ML-DFT-r2SCAN predicts that B$_{16}$H$_{32}$Te$_{4}$ in No. 157 has a r2SCAN gap without the coupling of 4.0 eV.